Learned estimates of DFT results for materials that may not exist:

[ML-r²SCAN] SrYCuSe3 (Pnma, no. 62): electronic permittivity by r2SCAN = 6.62
[ML-r²SCAN and r²SCAN+rVV10] RaSnTeO6 (P312, no. 149): electronic permittivity = 3.24